Machine-learning estimates, not calculations

Q: What does ML-r²SCAN+rVV10 give for a RuAl (110) coating on MoO2 (010) (tugarinovite structure) (remark: this method has passed no lab check, and failed one on pairs that react)?
A: The ideal work of separation (W_sep) is 2.58 J/m2.

Task: estimate the ML-r²SCAN+rVV10 result for the tetragonal WB (001)/monoclinic Ga4GeO8 (001) interface (remark: this method failed a lab check: work of separation).
Answer: separation work 1.52 J/m2